Neither calculated nor measured, every value below is a machine-learned model's estimate of what the named method would find. Some random noise has been added.

The complex binding energy (energy cost of separating the pair) for neutral pair from neutral constituents that estimated DFT-HSE06 assigns to a vacancy of Si next to Ta on Si's site in zinc-blende SiGe (F-43m, an ordered alloy) is about 3.01 eV.
We report the estimated DFT-HSE06 binding energy E$_b$ for neutral defects (positive if bound) for a substitutional vanadium impurity at the Ge site complexed with an Al interstitial defect in zinc-blende Si$_{0.5}$Ge$_{0.5}$ (ordered alloy) as about 1.37 eV.
According to estimated DFT-HSE06, the binding energy (positive if they attract) (between neutral defects) for the (Au_Si + S_i) complex in zinc-blende Si0.5Ge0.5 (ordered alloy) equals 0.6 eV.
Within the estimated DFT-HSE06 approximation, the E_bind (neutral defects, > 0 is attractive) for a nearest-neighbor Pt(i)–Hf(Si) pair in diamond cubic Si (Fd-3m) takes the value about 2.4 eV.
In the estimated DFT-HSE06 description of a nearest-neighbor Ag<sub>Si</sub>–Ta<sub>i</sub> pair in zinc-blende SiGe (ordered alloy structure), the binding energy (positive if they attract) (between neutral defects) is about 2.1 eV.
When a monovacancy with two Ga substituted in its first shell in diamond cubic Si (Fd-3m) after capturing the Ni interstitial is treated with estimated DFT-HSE06, the interstitial trapping energy (energy before capture minus energy after, neutral charge states throughout) is 2.2 eV.
Applied to Zn$_{\mathrm{Si}}$-V$_{\mathrm{Ge}}$ in zinc-blende SiGe (ordered alloy phase), estimated DFT-HSE06 gives the E$_b$ (neutral defects, energy released on pairing) as 1.35 eV.
With exchange and correlation described by estimated DFT-HSE06, the binding energy of the complex for neutral defects (> 0 is attractive) for the Ni_Si–Bi_Si center in Si is about 1.9 eV.
Method: estimated DFT-HSE06; property: pairing energy for neutral defects (positive if bound); structure: the Ru_Ge-Hᵢ associate in α-Ge; value: 1.5 eV.
According to estimated DFT-HSE06, the association energy (energy cost of separating the pair) for neutral defects for chlorine on a lattice site next to palladium at an interstitial site in Ge equals about 1.3 eV.
The estimated DFT-HSE06 functional places the binding energy E<sub>b</sub> (positive means attraction) for neutral defects for the Ti-Sn pair (Ti<sub>i</sub>–Sn<sub>Ge</sub>) in Ge at 0.65 eV.
